Predictions of a model fitted to DFT for possibly hypothetical materials

| Formula | Space group | Method | net magnetic moment μ [μB/atom] |
|---|---|---|---|
| Ba1 C4 Mg3 O12 | R3, rhombohedral | ML-r2SCAN+U | 0.00 |